Task: estimate the ML-r²SCAN result for Pd dissolved in Ir at 450 K.
Answer: grain boundary segregation free energy -0.35 eV

Task: estimate the ML-r²SCAN result for Au in Cu at 550 K.
Answer: grain boundary segregation free energy -0.33 eV

Task: estimate the ML-r²SCAN result for S solute in hcp Co at 600 K.
Answer: grain boundary segregation free energy -0.95 eV

Task: estimate the ML-r²SCAN result for Os dissolved in Mo at 650 K.
Answer: grain boundary segregation free energy -0.89 eV

Q: What does ML-r²SCAN give for V dissolved in W at 450 K?
A: The grain boundary segregation free energy is -0.21 eV.

Task: estimate the ML-r²SCAN result for B in Ru at 650 K.
Answer: grain boundary segregation free energy -1.65 eV

Q: What does ML-r²SCAN give for N dissolved in Ta at 850 K?
A: The grain boundary segregation free energy is -1.22 eV.

Q: What does ML-r²SCAN give for Br in Ti at 800 K?
A: The grain boundary segregation free energy is -0.53 eV.

Task: estimate the ML-r²SCAN result for N dissolved in Al at 550 K.
Answer: grain boundary segregation free energy -0.36 eV

Q: What does ML-r²SCAN give for Zn dissolved in Ag at 700 K?
A: The grain boundary segregation free energy is -0.14 eV.

Q: What does ML-r²SCAN give for H dissolved in Co at 400 K?
A: The grain boundary segregation free energy is -0.25 eV.

Task: estimate the ML-r²SCAN result for Zr dissolved in Ni at 500 K.
Answer: grain boundary segregation free energy -1.15 eV

Task: estimate the ML-r²SCAN result for In dissolved in Al at 500 K.
Answer: grain boundary segregation free energy -0.51 eV

Q: What does ML-r²SCAN give for Re dissolved in Cu at 850 K?
A: The grain boundary segregation free energy is -0.26 eV.

Task: estimate the ML-r²SCAN result for Br in Co at 850 K.
Answer: grain boundary segregation free energy -1.18 eV

Task: estimate the ML-r²SCAN result for Si in Ni at 650 K.
Answer: grain boundary segregation free energy -0.40 eV

Q: What does ML-r²SCAN give for Sb dissolved in Co at 400 K?
A: The grain boundary segregation free energy is -0.70 eV.

Task: estimate the ML-r²SCAN result for Cr dissolved in Ag at 650 K.
Answer: grain boundary segregation free energy -0.03 eV

Q: What does ML-r²SCAN give for Tl dissolved in Mo at 550 K?
A: The grain boundary segregation free energy is -1.37 eV.

Task: estimate the ML-r²SCAN result for Mn dissolved in W at 450 K.
Answer: grain boundary segregation free energy -0.69 eV

Q: What does ML-r²SCAN give for I dissolved in Co at 800 K?
A: The grain boundary segregation free energy is -1.25 eV.

Q: What does ML-r²SCAN give for Fe dissolved in Al at 750 K?
A: The grain boundary segregation free energy is -0.35 eV.

Q: What does ML-r²SCAN give for Pd dissolved in Al at 500 K?
A: The grain boundary segregation free energy is -0.38 eV.

Task: estimate the ML-r²SCAN result for As dissolved in Au at 800 K.
Answer: grain boundary segregation free energy -0.38 eV